At the ML-r²SCAN level, C₁₃H₂₀O₃ in P1̄ shows a κ_L (avg., isotopically pure, 300 K, r2SCAN-BTE) of 1.49 W/(m K).
At the ML-r2SCAN+rVV10 with HSE06 band edges level, Fddd TiGe2(001) on Pnma Sb2Se3(100) (remark: this method failed a lab check) shows a φ_Bn of 0.40 eV.
According to ML-r²SCAN, InAs(100) contacted by TaNi₂ has an interface energy per unit area of 0.95 J/m^2.
According to ML-r²SCAN, Mn3Cu3Sn2Ge in P4/mmm has a modulus of elasticity in shear of 40.0 GPa.
At the ML-HSE06 with spin–orbit coupling level, the Si₀.₅₆₂₅Ge₀.₃₁₂₅Sn₀.₁₂₅/Al₀.₀₆₂₅Ga₀.₉₃₇₅As₀.₃₇₅P₀.₆₂₅ interface on a (001) Si₀.₉₆₈₇₅Ge₀.₀₃₁₂₅ substrate (remark: this method failed a lab check) shows a conduction band discontinuity ΔE_c (positive if higher in Al₀.₀₆₂₅Ga₀.₉₃₇₅As₀.₃₇₅P₀.₆₂₅) of 0.39 eV.
At the ML-r2SCAN+rVV10 level, K₂MnSnTe₄ in I4̄2m (remark: without LO-TO splitting) shows a highest phonon wavenumber at q = 0 (without LO–TO splitting) of 206 cm-1.
At the ML-HSE level, In₃Cu₃Ge₄As₄P₈Au₂ in P3m1 shows a predicted band gap of 0.00 eV.
According to an ML model of a dielectric-dependent hybrid with spin–orbit coupling, La0.5Bi0.5ScO3/Ba0.5Ca0.5SnO3 on PrScO3(001) (remark: this method failed a lab check) has a conduction band discontinuity ΔE_c (positive if higher in Ba₀.₅Ca₀.₅SnO₃) of -1.39 eV.
According to ML-r²SCAN, Ca₇ZnGe₁₆O₄₀ in Cm has an E_f of -2.21 eV/atom.
According to ML-DFT-LDA, the Sc₆RuSe₂ (202̄1) surface in P6̄2m has a specific surface energy of 1.17 J/m^2.
According to ML-r²SCAN, Ga₂SiO₅ in Pc has a modulus of elasticity in shear of 63 GPa.
According to ML-r²SCAN, the ordered MgSnAs₀.₅P₁.₅ (201) surface in C2 has a specific surface energy of 0.81 J/m^2.
According to ML-r²SCAN, BaSc₂Se₄ in Pmmn has a m_h* of 0.64 mₑ.
At the ML-r2SCAN+D3 level, Ge₀.₂₃As₀.₀₅Te₀.₄₂S₀.₃ glass (remark: a learned potential made the glass) shows a predicted electronic band gap ignoring tail states of 1.26 eV.
According to ML-r²SCAN, the Zr₅O₂N₅ (310) surface in C2/m has a specific surface energy of 1.50 J/m^2.
According to ML-r²SCAN, the (110) surface of NaY(SeO3)2 in Pna21 has a valence band maximum below the vacuum level of 6.17 eV.
At the ML model of a learned potential level, amorphous Si75Y14Tc11 oxynitride with 20% N shows a ρ_mass of 3.09 g/cc.
According to ML-r2SCAN+rVV10, BL HfNBr (remark: this method failed a lab check) has a reversible work of separation per unit interface area of 0.254 J/m^2.
According to ML-r2SCAN+rVV10, Pm-3m Ca3BiN(100) on Pnna GeAsSe(001) (remark: this method failed a lab check) has a work of separation (WoS) of 0.82 J/m^2.
According to ML-r²SCAN, potassium periodate (KIO₄) in Pnma (remark: without LO-TO splitting) has a highest phonon wavenumber at q = 0 (without LO–TO splitting) of 882 cm-1.
According to ML-r²SCAN, ordered Ba₀.₇₅Sr₀.₂₅VF₇ in P2 has an average electron effective mass of 40 mₑ.
At the ML-r²SCAN level, BaSrSnO₄ in P4₁22 shows a K_0 of 109 GPa.
According to ML-r2SCAN+rVV10 with HSE06 band edges, the MoTe₂(0001) [P6₃/mmc]/Al₂O₃(011̄2) [R3̄c] heterojunction has a valence band discontinuity ΔE_v (positive if higher in MoTe₂) of 2.92 eV.
At the ML-r2SCAN+rVV10 level, the Tl₅Nb₂S₄Br₉ (103) surface in Immm shows a specific surface energy of 0.24 J/m^2.
According to ML-r2SCAN+rVV10 with HSE06 band edges, N_Se in ordered Cd₀.₂₅Zn₀.₇₅Se in P4̄m2 (remark: further charges may be stable) has an acceptor ionization energy (−/0) of 0.08 eV.
According to ML-r2SCAN+rVV10 with HSE06 band edges, P6/mmm NbB2(0001) on Fd-3m ZnAl2O4(100) (remark: this method failed a lab check) has a φ_Bn of 2.19 eV.
According to ML-r2SCAN+rVV10, Tl₂Hg₃Te₄ in C2/c has an average electron effective mass of 0.258 mₑ.
According to ML-r²SCAN, CaLa₂Te₄ in I4̄2d has an ε_∞ (r2SCAN) of 9.7.
According to ML-r2SCAN+U, a (112̄0) slab of scandium chromite (ScCrO₃) in R3̄c (from the bulk band edges) has a valence band maximum below the vacuum level of 6.04 eV.
At the ML-r2SCAN+rVV10 with HSE06 band edges level, Nᵢ in TiSi₂N₄ in I4₁/a (in the growth that favours it most) (remark: further charges may be stable) shows a defect formation energy with E_F halfway between the VBM and CBM of 4.10 eV.
At the ML-r²SCAN level, CaPtIn in Pnma shows a resistivity ρ at 300 K of 18.5 μΩ-cm.
According to ML-RPBE, the Sc₂Ru₃Sn₅ (110) surface in I4̄3m has a RPBE E_ad(OH) of -1.05 eV.